Machine-learning estimates, not calculations

* theta-alumina, Cl interstitial adjacent to the vanadium interstitial: ML-predicted HSE06 binding energy (positive if they attract) (Cl_i(0) + vanadium_i(+1) → Cl_i–vanadium_i(+1)) 1.3 eV